Surrogate-model predictions

{"formula": "Pnma HfSi(001) on R-3c AlF3(10-14)", "xc": "ML-predicted r²SCAN+rVV10", "remark": "this method failed a lab check: work of separation", "work of separation [J/m²]": 0.73}
{"formula": "LaSb(100) [Fm-3m]/SiC2N4(100) [Pn-3m] junction", "xc": "ML-predicted r²SCAN+rVV10", "remark": "this method failed a lab check: work of separation", "work of separation [J/m²]": 0.92}
{"formula": "Cu2ZnSiS4(110) [Pmn21]/SnSe(100) [Pnma] junction", "xc": "ML-predicted r²SCAN+rVV10", "work of separation [J/m²]": 0.31}
{"formula": "Fm-3m Co(111) on P63/mmc Ti(10-10)", "xc": "ML-predicted r²SCAN+rVV10", "work of separation [J/m²]": 4.91}